Estimates for ideal, clean interfaces

{"formula": "LuRh2(110) [Fd-3m]/Nb3B2(110) [P4/mbm]", "xc": "surrogate r2SCAN+rVV10", "work of separation [J/m²]": 4.78}
{"formula": "AgScSe2(0001) [P-3m1]/Ca4As2O(101) [I4/mmm]", "xc": "surrogate r2SCAN+rVV10", "work of separation [J/m²]": 1.63}
{"formula": "zirconium monotelluride (11-20) [P-6m2]/rhodium(100) [Fm-3m]", "xc": "surrogate r2SCAN+rVV10", "work of separation [J/m²]": 3.46}
{"formula": "C2/m Ni3Sn4(001) on Fm-3m CdO(100)", "xc": "surrogate r2SCAN+rVV10", "remark": "this method failed a lab check: work of separation", "work of separation [J/m²]": 1.11}
{"formula": "copper germanium telluride (010) [Imm2]/lanthanum monotelluride (100) [Fm-3m]", "xc": "surrogate r2SCAN+rVV10", "work of separation [J/m²]": 0.97}
{"formula": "Amm2 KNbO3(010) on F-43m SiGe(110)", "xc": "surrogate r2SCAN+rVV10", "work of separation [J/m²]": 1.56}
{"formula": "Zr3Al3C5(0001) [P6_3/mmc]/Ti3AlN(100) [Pm-3m]", "xc": "surrogate r2SCAN+rVV10", "work of separation [J/m²]": 2.78}
{"formula": "strontium titanate (110) [Pm-3m]/barium dititanate (10-1) [C2]", "xc": "surrogate r2SCAN+rVV10", "work of separation [J/m²]": 1.63}
{"formula": "Fd-3m HfW2(111) on Pm-3m MgAg(110)", "xc": "surrogate r2SCAN+rVV10", "work of separation [J/m²]": 3.37}
{"formula": "P3112 V6C5(0001) on Fddd TiGe2(001)", "xc": "surrogate r2SCAN+rVV10", "work of separation [J/m²]": 4.37}
{"formula": "zirconium nitride (100) [Fm-3m]/rubidium sulfide (111) [Fm-3m]", "xc": "surrogate r2SCAN+rVV10", "remark": "this method failed a lab check: work of separation", "work of separation [J/m²]": 0.36}
{"formula": "platinum manganese (110) [P4/mmm]/Mo2GaC(0001) [P6_3/mmc]", "xc": "surrogate r2SCAN+rVV10", "work of separation [J/m²]": 4.56}
{"formula": "CoPt(100) [P4/mmm]/dinickel silicide (001) [Pnma]", "xc": "surrogate r2SCAN+rVV10", "work of separation [J/m²]": 4.07}
{"formula": "NbAu2(10-10) [P6/mmm]/zirconium digermanide (010) [Cmcm]", "xc": "surrogate r2SCAN+rVV10", "work of separation [J/m²]": 4.16}
{"formula": "CuPd(110) on Al2SiO5(101) (andalusite structure)", "xc": "surrogate r2SCAN+rVV10", "remark": "this method failed a lab check: a work of adhesion's change between two substrates", "work of separation [J/m²]": 0.82}
{"formula": "Immm RbO(013) on Fm-3m CaF2(110)", "xc": "surrogate r2SCAN+rVV10", "work of separation [J/m²]": 0.17}
{"formula": "P-31c Ti3O(0001) on P-6m2 WN(0001)", "xc": "surrogate r2SCAN+rVV10", "work of separation [J/m²]": 7.77}
{"formula": "tungsten carbide (10-11) [P-6m2]/Ir3Si4(100) [Pnma]", "xc": "surrogate r2SCAN+rVV10", "work of separation [J/m²]": 4.03}
{"formula": "Pm-3n Mo3Si(100) on Pm-3m TiRe(100)", "xc": "surrogate r2SCAN+rVV10", "work of separation [J/m²]": 6.01}
{"formula": "yttrium dihydride (111) [Fm-3m]/titanium hydride (101) [I4/mmm]", "xc": "surrogate r2SCAN+rVV10", "work of separation [J/m²]": 1.35}
{"formula": "P4132 Nb3Al2C(100) on Pna21 ZnSiN2(010)", "xc": "surrogate r2SCAN+rVV10", "remark": "this method failed a lab check: work of separation", "work of separation [J/m²]": 2.86}
{"formula": "silver subfluoride (10-10) [P-3m1]/YGe3(001) [Cmcm]", "xc": "surrogate r2SCAN+rVV10", "work of separation [J/m²]": 1.85}
{"formula": "arsenic(0001) [R-3m]/palladium monosilicide (101) [Pnma]", "xc": "surrogate r2SCAN+rVV10", "work of separation [J/m²]": 1.05}
{"formula": "tungsten disilicide (001) [I4/mmm]/Ir3Ge7(100) [Im-3m]", "xc": "surrogate r2SCAN+rVV10", "work of separation [J/m²]": 2.53}
{"formula": "hafnium dihydride (101) [I4/mmm]/Ag2BaGeS4(001) [I-42m]", "xc": "surrogate r2SCAN+rVV10", "remark": "this method failed a lab check: work of separation", "work of separation [J/m²]": 1.12}
{"formula": "Pm-3m HfRu(100) on I-42d ZnGeAs2(110)", "xc": "surrogate r2SCAN+rVV10", "remark": "this method failed a lab check: work of separation", "work of separation [J/m²]": 3.08}
{"formula": "niobium nitride (10-10) [P-6m2]/tungsten(111) [Pm-3n]", "xc": "surrogate r2SCAN+rVV10", "work of separation [J/m²]": 4.09}
{"formula": "ZrW2(111) [Fd-3m]/cadmium telluride (110) [F-43m]", "xc": "surrogate r2SCAN+rVV10", "remark": "this method failed a lab check: work of separation", "work of separation [J/m²]": 2.06}
{"formula": "Cu2SnTe3(010) [Imm2]/tin(100) [I4_1/amd]", "xc": "surrogate r2SCAN+rVV10", "work of separation [J/m²]": 0.55}
{"formula": "CuAu(101)–dimolybdenum boride (101) interface", "xc": "surrogate r2SCAN+rVV10", "remark": "this method has passed no lab check, and failed one on pairs that react", "work of separation [J/m²]": 3.41}
{"formula": "barium orthostannate (001) [I4/mmm]/cadmium sulfide (100) [F-43m]", "xc": "surrogate r2SCAN+rVV10", "work of separation [J/m²]": 0.83}
{"formula": "La(111) on BeO(11−20) (wurtzite structure)", "xc": "surrogate r2SCAN+rVV10", "remark": "this method failed a lab check: a work of adhesion's change between two substrates", "work of separation [J/m²]": 1.02}